Formula  Theory  Remark  Modulus of elasticity in tension [GPa]
a-Ga<sub>72</sub>C<sub>3</sub>N<sub>4</sub>H<sub>21</sub> (at.%, 2.205 g/cm3)  ML-r²SCAN+rVV10  a learned potential made the glass  90
amorphous Mg61P23Fr16 oxide  ML-r²SCAN+rVV10  a learned potential made the glass  74
a-(SiO<sub>2</sub>)<sub>0.667</sub>(P<sub>2</sub>O<sub>5</sub>)<sub>0.2</sub>(Y<sub>2</sub>O<sub>3</sub>)<sub>0.133</sub>  ML-r²SCAN+rVV10  a learned potential made the glass  64
a-(ZrO<sub>2</sub>)<sub>0.52</sub>(TiO<sub>2</sub>)<sub>0.36</sub>(SiO<sub>2</sub>)<sub>0.12</sub>  ML-r²SCAN+rVV10  a learned potential made the glass  123